Estimated by a model fitted to DFT

Task: estimate the ML-HSE06 result for one Sn atom in place of a host B atom with one Be atom in an interstitial position as its nearest neighbour in BN (F-43m).
Answer: charge-conserving binding energy for Sn_B(+1) + Be_i(0) → Sn_B–Be_i(+1) 1.4 eV

Q: What does surrogate HSE06 give for the As_Si-Pd_Si complex in silicon?
A: The binding energy of the +1 complex is 0.46 eV.

Task: estimate the estimated HSE06 result for interstitial Hf adjacent to a single Al atom replacing Hf in m-HfO2.
Answer: pair binding energy (Al_Hf(-1) + Hf_i(+2) → Al_Hf–Hf_i(+1)) 1.73 eV

Q: What does estimated HSE06 give for Y on Si's site next to a vacancy of O in alpha-quartz SiO2 (P3221)?
A: The defect-pair binding energy for Y_Si(-1) + v_O(0) → Y_Si–v_O(-1) is 0.88 eV.

Q: What does estimated HSE06 give for a complex of a single F atom replacing C and an interstitial C atom at nearest-neighbour separation in 4H-SiC?
A: The neutral binding energy is 4.99 eV.

Q: What does ML-predicted HSE06 give for Al on Ga's site next to Hf on Ga's site in wurtzite GaN?
A: The E_B (neutral) is 0.02 eV.

Task: estimate the surrogate HSE06 result for a complex of substitutional Lu on the Al sublattice and an extra, interstitial O atom in α-Al2O3 (R-3c).
Answer: reaction energy gain for Lu_Al(+1) + O_i(+1) → Lu_Al–O_i(+2) 0.46 eV

Task: estimate the surrogate HSE06 result for a C_S substitution next to an extra, interstitial Cu atom in bulk 2H-MoS2.
Answer: E_B (neutral) 1.83 eV

Q: What does ML-predicted HSE06 give for Ti at a Ga site paired with Zn replacing a Ga atom in zinc-blende GaAs?
A: The association energy for Ti_Ga(+1) + Zn_Ga(-1) → Ti_Ga–Zn_Ga(0) is 0.33 eV.

Q: What does ML-HSE06 give for Sn at a C site beside Si in place of one C atom in cubic diamond (C)?
A: The defect-pair binding energy for Si_C(0) + Sn_C(0) + h⁺ → Si_C–Sn_C(+1) is -2 eV.

Q: What does ML-estimated HSE06 give for the Cl_O-Sn_Zr pair in monoclinic ZrO2 (P21/c)?
A: The binding energy (positive if they attract) (between neutral defects) is 1.14 eV.

Task: estimate the estimated HSE06 result for rhenium on the indium site next to yttrium replacing an indium atom in CuAu-I ordered InGaAs2 (P-4m2) (an ordered alloy).
Answer: pair binding energy at total charge 0 0.08 eV

Task: estimate the estimated HSE06 result for one Ga atom in place of a host Zn atom next to Ti on the Zn sublattice in wurtzite ZnO (P63mc).
Answer: defect-pair binding energy for Ga_Zn(+1) + Ti_Zn(+2) → Ga_Zn–Ti_Zn(+3) -0.91 eV

Q: What does ML-predicted HSE06 give for phosphorus at an oxygen site next to interstitial hydrogen in rutile SnO2?
A: The binding energy (positive if they attract) (between neutral defects) is 1.65 eV.

Q: What does ML-estimated HSE06 give for Be at an In site paired with Zr on the In site in bixbyite In2O3?
A: The charge-neutral pair binding energy is 1.99 eV.

Task: estimate the estimated HSE06 result for the Te_O substitutional defect and the O monovacancy side by side in β-Ga2O3.
Answer: defect-pair binding energy for Te_O(0) + v_O(+2) → Te_O–v_O(+2) 1.03 eV

Q: What does ML-predicted HSE06 give for a nearest-neighbor pair of tungsten at an aluminum site and copper at an aluminum site in rhombohedral LaAlO3 (R-3c)?
A: The binding energy when E_F lies at the conduction band's bottom is -0.04 eV.

Task: estimate the ML-HSE06 result for P on Te's site next to Zn on Cd's site in zinc-blende CdTe.
Answer: association energy for P_Te(+1) + Zn_Cd(0) → P_Te–Zn_Cd(+1) 0.16 eV

Q: What does ML-predicted HSE06 give for a complex of a germanium vacancy and the germanium vacancy in alpha-quartz GeO2 (P3121)?
A: The binding energy (positive if they attract) (v_Ge(-1) + v_Ge(0) → v_Ge–v_Ge(-1)) is 2.45 eV.

Q: What does surrogate HSE06 give for Y on Sc's site next to interstitial Cu in C-type Sc2O3?
A: The binding energy (positive if they attract) (between neutral defects) is 0.22 eV.

Q: What does ML-estimated HSE06 give for Ag occupying one Al site directly beside the S-on-N substitution in wurtzite AlN?
A: The binding energy (positive if they attract) (between neutral defects) is 5.29 eV.

Q: What does estimated HSE06 give for Ta on Ga's site next to Ta on In's site in crystalline InGaZnO4, with Ga and Zn ordered in rows?
A: The binding energy when E_F lies at the valence band's top is -0.8 eV.

Task: estimate the ML-HSE06 result for the oxygen vacancy paired with an extra, interstitial cobalt atom in MgO (Fm-3m).
Answer: binding energy (positive if they attract) (v_O(+2) + Co_i(+3) → v_O–Co_i(+5)) -2.14 eV

Q: What does ML-HSE06 give for the first-neighbour pair formed by Hf substituting for Zn and the Ag-on-Zn substitution in zinc-blende ZnTe?
A: The binding energy of the complex formed via Ag_Zn(-1) + Hf_Zn(+2) → Ag_Zn–Hf_Zn(+1) is 0.62 eV.